Surrogate-model predictions

| Crystal | Functional | Work of interfacial separation [J/m^2] |
|---|---|---|
| monoclinic HfZrO4 (001) [ferroelectric hafnia (100)]/LiOH (001) junction | estimated r2SCAN+rVV10 | 0.91 |
| IrSi (101)/Hf (0001) junction | estimated r2SCAN+rVV10 | 4.59 |